Machine-learning estimates, not calculations

| Compound | Space group | Case | Functional | Migration barrier [eV] |
|---|---|---|---|---|
| Al₂O₃ | R3̄c, no. 167 | interstitial tantalum (Taᵢ) diffusion, corundum, net charge 0 | ML-estimated hybrid DFT (HSE06) | 2.2 |
| Pt | Fm3̄m, no. 225 | interstitial helium (Heᵢ) diffusion, fcc | estimated DFT (r2SCAN) | 0.66 |
| La₂O₃ | P3̄m1, no. 164 | diffusion of the Te_O-Vac_O complex, hexagonal, doubly negative | surrogate DFT (r2SCAN) | 2.46 |
| TaN | P6̄m2, no. 187 | diffusion of the Co_N-Vac_N complex, WC-type | surrogate DFT (r2SCAN) | 4.66 |
| SiC | P6₃mc, no. 186 | interstitial arsenic (Asᵢ) diffusion, 4H, singly positive | surrogate hybrid DFT (HSE06) | 2.37 |
| HfSiO4 | I41/amd | Ag migration by the interstitial mechanism, zircon-type, charge -1 | surrogate DFT (r2SCAN) | 0.24 |
| BAs | F4̄3m, no. 216 | interstitial germanium (Geᵢ) diffusion, zinc-blende, doubly negative | estimated DFT (r2SCAN) | 1.7 |
| SiO2 | P3221 | C migration by the interstitial mechanism, α-quartz, charge -2 | ML-hybrid DFT (HSE06) | 1.74 |
| CdTe | F4̄3m, no. 216 | interstitial cobalt (Coᵢ) diffusion, zinc-blende, doubly positive | estimated DFT (r2SCAN) | 0.49 |
| InP | F-43m | Re migration by the interstitial mechanism, zinc-blende, charge +3 | ML-estimated hybrid DFT (HSE06) | 1.63 |
| BeO | P6₃mc, no. 186 | interstitial zirconium (Zrᵢ) diffusion, wurtzite, net charge 0 | estimated hybrid DFT (HSE06) | 1.48 |
| Si | Fd3̄m, no. 227 | interstitial carbon (Cᵢ) diffusion, diamond-cubic, doubly negative | ML-predicted DFT (r2SCAN) | 0.57 |
| LaAlO₃ | R3̄c, no. 167 | interstitial calcium (Caᵢ) diffusion, rhombohedral, doubly positive | ML-estimated DFT (r2SCAN) | 1.49 |
| HfO₂ | P2₁/c, no. 14 | interstitial cadmium (Cdᵢ) diffusion, monoclinic, net charge 0 | ML-hybrid DFT (HSE06) | 2.17 |
| WS2 | P63/mmc | Ta migration by the interstitial mechanism, bulk 2H, charge +5 | ML-estimated DFT (r2SCAN) | 1.69 |
| YOF | R3̄m, no. 166 | interstitial bromine (Brᵢ) diffusion, rhombohedral, singly negative | surrogate hybrid DFT (HSE06) | 1.33 |
| Y₃Al₅O₁₂ | Ia3̄d, no. 230 | interstitial palladium (Pdᵢ) diffusion, garnet, doubly positive | ML-predicted DFT (r2SCAN) | 0.96 |
| InGaZnO4 | P2/m | Co migration by the interstitial mechanism, ordered crystalline, charge 0 | ML-DFT (r2SCAN) | 0.29 |
| Ga₂O₃ | C2/m, no. 12 | interstitial carbon (Cᵢ) diffusion, β-phase, doubly positive | estimated DFT (r2SCAN) | 1.36 |
| Ru | P63/mmc | Se migration by the vacancy mechanism, hcp, on Ru's site, paired with a vacancy of Ru | surrogate DFT (r2SCAN) | 2.02 |
| ZnO | P6₃mc, no. 186 | diffusion of the Te_O-Vac_O complex, wurtzite, net charge 0 | ML-predicted DFT (r2SCAN) | 2.78 |
| ZrO₂ | P2₁/c, no. 14 | diffusion of the Sb_Zr-Vac_Zr complex, monoclinic, triply negative | estimated DFT (r2SCAN) | 2.71 |
| CoSi₂ | Fm3̄m, no. 225 | diffusion of the Nb_Si-Vac_Si complex, fluorite-type | ML-DFT (r2SCAN) | 2.11 |
| GeO₂ | P4₂/mnm, no. 136 | interstitial chromium (Crᵢ) diffusion, rutile, doubly positive | ML-DFT (r2SCAN) | 1.2 |